Estimated by a model fitted to DFT

Calculations on the N-on-Sb substitution and Hf at a site normally held by Ga side by side in zinc-blende GaSb [F-43m] with ML-HSE06 yield a binding energy of the neutral pair of 0.53 eV.